Estimates from a network trained on simulations (not calculations).

ML-HSE06 predicts that the Ba2O8Sn3 (100) surface [C2/m] (from the bulk band edges) has an electron affinity of -0.12 eV.
ML-r2SCAN predicts that the Al4O7 (110) surface [P-1] (from the bulk band edges) has an electron affinity of 2.74 eV.